# Values estimated by a neural network for possibly hypothetical materials

We ran ML-r²SCANh on a neutral oxygen monovacancy (VO) in orthorhombic HoCoO<sub>3</sub> (O-rich conditions) and found that its formation energy is 4.08 eV. When a neutral silicon monovacancy (VSi) in Nb<sub>20</sub>Ga<sub>3</sub>Si<sub>9</sub> (P2<sub>1</sub>/c) (Si-rich conditions) is calculated with ML-r2SCAN, the formation energy is 3.59 eV. When a neutral sulfur monovacancy (VS) in TlYS<sub>2</sub> (Fd-3m) (S-rich conditions) is calculated with ML-r2SCAN, the formation energy is 4.28 eV. When a neutral yttrium monovacancy (VY) in YRh<sub>3</sub> (R-3m) (Y-rich conditions) is calculated with ML-r2SCAN, the formation energy is 4.44 eV. When a neutral yttrium monovacancy (VY) in YLi<sub>2</sub>O<sub>4</sub> (C2/c) (Y-rich conditions) is calculated with ML-r2SCAN, the formation energy is 13.41 eV. We ran ML-r2SCAN on a neutral oxygen monovacancy (v<sub>O</sub>) in B<sub>2</sub>VO<sub>4</sub>(AsO<sub>4</sub>) (Pmmn) (O-rich conditions) and found that its formation energy is 1.85 eV. When a neutral bismuth monovacancy (VBi) in BaW<sub>3</sub>Bi<sub>3</sub> (P6<sub>3</sub>/m) (Bi-rich conditions) is calculated with ML-r2SCAN, the formation energy is 1.90 eV. We ran ML-r2SCAN on a neutral sulfur monovacancy (VS) in Na<sub>2</sub>Ba<sub>3</sub>CdAs<sub>2</sub>S<sub>2</sub> (P-3m1) (S-rich conditions) and found that its formation energy is 5.15 eV. We ran ML-r2SCAN on a neutral O vacancy in BiRhIrO6 (P42nm) (O-rich) and found that its formation energy is 1.92 eV. We ran ML-r2SCAN on a neutral aluminum monovacancy (VAl) in NbIn<sub>5</sub>Al (I4/mmm) (Al-rich conditions) and found that its formation energy is 0.47 eV. When a neutral nitrogen monovacancy (VN) in Hf<sub>3</sub>InN<sub>2</sub> (P6<sub>3</sub>/mmc) (N-rich conditions) is calculated with ML-r2SCAN, the formation energy is 3.80 eV. When a neutral oxygen monovacancy (VO) in CeInOS<sub>2</sub> (P4/nmm) (O-rich conditions) is calculated with ML-r2SCAN, the formation energy is 5.27 eV.